Estimated by a model fitted to DFT

1. Sb(0001) deposited on K-ended cubic perovskite-type KMgF3(001): estimated r²SCAN+rVV10 (remark: this method failed a lab check: a work of adhesion's change between two substrates) W_sep 0.19 J/m2
2. Fm-3m Co2MnGe(110) on Fd-3m ZnAl2S4(110): estimated r²SCAN+rVV10 (remark: this method failed a lab check: work of separation) W_sep 1.39 J/m2
3. Fd-3m LaRu2(111) on P212121 BeO2H2(101): estimated r²SCAN+rVV10 (remark: this method failed a lab check: work of separation) W_sep 0.81 J/m2
4. HfO2(010) [Pbca] covered by Fe2B(001) [I4/mcm]: estimated r²SCAN+rVV10 (remark: this method failed a lab check: work of separation) W_sep 2.48 J/m2
5. CuAu(001) [P4/mmm] covered by Mo3Ga(110) [Pm-3n]: estimated r²SCAN+rVV10 W_sep 4.24 J/m2
6. Im-3m Ir3Ge7(100) on I41/amd Sn(100): estimated r²SCAN+rVV10 W_sep 1.54 J/m2
7. Sn(101) [I4_1/amd] covered by Ti3AlC(100) [Pm-3m]: estimated r²SCAN+rVV10 W_sep 2.3 J/m2
8. Ni3Sn4(20-1) [C2/m] covered by Mg(10-10) [P6_3/mmc]: estimated r²SCAN+rVV10 W_sep 1.79 J/m2
9. Im-3m V(100) on P21/c NdS2(100): estimated r²SCAN+rVV10 (remark: this method failed a lab check: work of separation) W_sep 2.5 J/m2
10. Li3TaO4(001) [C2/c] covered by CuI(100) [F-43m]: estimated r²SCAN+rVV10 W_sep 0.52 J/m2
11. ZrO2(111) [Fm-3m] covered by LaAlO3(10-11) [R-3c]: estimated r²SCAN+rVV10 W_sep 0.99 J/m2
12. SrMg(100) [Pm-3m] covered by PdHg(111) [P4/mmm]: estimated r²SCAN+rVV10 W_sep 2.84 J/m2